Estimated by a model fitted to DFT

1. CuSbS2 (001) on SnSe (010) (Cmcm): ML-estimated r2SCAN+rVV10 separation work 0.45 J/m2
2. Fm-3m NiSi2(111) on Pmn21 Ag3PS4(010): ML-estimated r2SCAN+rVV10 (remark: this method failed a lab check: work of separation) separation work 1.17 J/m2
3. Pt (100) on LiZnP (110): ML-estimated r2SCAN+rVV10 (remark: this method failed a lab check: work of separation) separation work 2.95 J/m2
4. Cmcm YGe(111) on Fdd2 Y3Ge5(001): ML-estimated r2SCAN+rVV10 separation work 1.79 J/m2
5. Rh (111) on TlAgTe (001): ML-estimated r2SCAN+rVV10 (remark: this method failed a lab check: work of separation) separation work 2.08 J/m2
6. ZrN (100) on GeAsSe (001): ML-estimated r2SCAN+rVV10 (remark: this method failed a lab check: work of separation) separation work 0.95 J/m2
7. Mo2N (001) on YPt3 (100): ML-estimated r2SCAN+rVV10 separation work 4.14 J/m2
8. YIr2 (100) on PbClF (001): ML-estimated r2SCAN+rVV10 (remark: this method failed a lab check: work of separation) separation work 0.86 J/m2